Values estimated by a neural network for materials that may not exist (not simulated directly):

Crystal	Symmetry	System	Method	Remark	Result
Si2N2O (110) on top of SrCN2 (11-20), coincidence cell 3	-	-	ML-r2SCAN+rVV10	this method failed a lab check	work of separation (WoS) 1.73 J/m²
MgSe0.6875Te0.3125/InAs on CdSe(001)	-	-	ML-HSE06+SOC	this method failed a lab check	conduction band offset (InAs relative to MgSe0.6875Te0.3125) -1.43 eV
MgMnPd6	No. 107	-	ML-r2SCAN	-	predicted energy band gap 0.00 eV
amorphous GeTeSe (atomic ratio Ge:Te:Se = 38:23:39)	-	-	ML-r2SCAN	a learned potential made the glass	zero-frequency dielectric constant 15.5
P41212 MgAs4(100) on F-43m AlAs(100)	-	-	ML-r2SCAN+rVV10	this method failed a lab check	work of separation (WoS) 1.05 J/m²
As8Se7Si8Te	No. 4	iodine incorporated on the selenium sublattice (I_Se), in the growth that favours it most	ML-r2SCAN+rVV10 with HSE06 band edges	further charges may be stable	midgap formation energy 1.81 eV
PdSi2	No. 225	-	ML-r2SCAN	without LO-TO splitting	top zone-centre optical mode 295 1/cm
AuBa8CuPt2	No. 65	(010) surface plane	ML-r2SCAN	-	electron work function 2.40 eV
interface of β-Al0.5Ga1.5O3 with β-Sc2O3, strained to β-Al1.25In0.5Ga0.25O3 (−201)	-	-	an ML model of a dielectric-dependent hybrid+SOC	this method failed a lab check	conduction band offset (β-Sc2O3 relative to β-Al0.5Ga1.5O3) 0.96 eV
N2ScZr	No. 65	neutral nitrogen vacancy (V_N), N-rich	ML-r2SCAN	-	defect formation energy 4.20 eV
CaCu3Te4	No. 121	neutral copper vacancy (V_Cu), Cu-rich	ML-r2SCAN+rVV10	-	defect formation energy 0.59 eV
C2CrNb3SiW	No. 42	-	ML-r2SCAN	-	shear modulus of elasticity 137 GPa
Ca3O6ScY	No. 167	at 300 K	ML-r2SCAN+U	-	lattice thermal conductivity κl in the absence of isotopic disorder 2.69 W/(m·K)
Ag (001)/Nb2C (01−11)	-	-	ML-r2SCAN+rVV10	this method failed a lab check	interfacial cleavage energy 2.45 J/m²
Ga3In8Zn9Zr6	No. 119	-	ML-r2SCAN	-	predicted energy band gap 0.00 eV
FLi2O2Tc	No. 164	-	ML-r2SCAN	-	predicted energy band gap 0.26 eV